Machine-learning estimates, not calculations

A Mo_Hf substitution next to a Ta_Hf substitution in polar orthorhombic HfO2 was studied in ML-HSE06, where its complex binding energy, Mo_Hf(-1) + Ta_Hf(-1) → Mo_Hf–Ta_Hf(-2) equals 0.38 eV.

Within estimated HSE06, As substituting for Si next to interstitial N in α-quartz SiO2 is found to have a binding energy at E_F = the conduction band's bottom of -0.42 eV.

Substitutional Ge on the Zr site immediately neighbouring In substituting for Zr in monoclinic ZrO2 [P21/c] was studied in ML-estimated HSE06, where its pair binding energy (Ge_Zr(0) + In_Zr(-1) → Ge_Zr–In_Zr(-1)) equals 0.2 eV.

In on C's site next to interstitial Fe in 4H-SiC was studied in ML-HSE06, where its stabilization energy of the pair in In_C(+1) + Fe_i(+1) → In_C–Fe_i(+2) equals 0.63 eV.

Within estimated HSE06, a single Cl atom replacing Te adjacent to Ni at a site normally held by Zn in zinc-blende ZnTe is found to have a binding energy for E_F pinned at the conduction band's bottom of 0.3 eV.

Within estimated HSE06, the Ag_Cu-Mg_Cu complex in cuprite Cu2O is found to have a charge-conserving binding energy for Ag_Cu(0) + Mg_Cu(+1) → Ag_Cu–Mg_Cu(+1) of 0.26 eV.

Within surrogate HSE06, F in place of one Si atom paired with a Mg atom occupying a Ge site in zinc-blende SiGe [F-43m] (an ordered alloy) is found to have a Fermi-level-dependent binding energy at the valence band's top of 2.68 eV.

Within ML-estimated HSE06, P on O's site next to interstitial Cl in tetragonal SrTiO3 is found to have a pair binding energy (P_O(+5) + Cl_i(0) → P_O–Cl_i(+5)) of 0.46 eV.

Within ML-estimated HSE06, F substituting for O immediately neighbouring the Te-on-O substitution in monoclinic Ga2O3 is found to have a complex binding energy, F_O(+1) + Te_O(+2) → F_O–Te_O(+3) of -0.34 eV.

Li at a Sn site beside Ga on the Sn site in alpha-SnO was studied in ML-HSE06, where its complex binding energy, Ga_Sn(+1) + Li_Sn(-1) → Ga_Sn–Li_Sn(0) equals 0.33 eV.

One Se atom in place of a host S atom in the first coordination shell of the Al-on-W substitution in 2H-WS2 [P63/mmc] was studied in ML-HSE06, where its binding energy for E_F pinned at the valence band's top equals 0.02 eV.

Within estimated HSE06, a complex of substitutional C on the In sublattice and a Li atom occupying an In site in cubic In2O3 is found to have a pair binding energy for a Fermi level at the conduction band's bottom of 1.36 eV.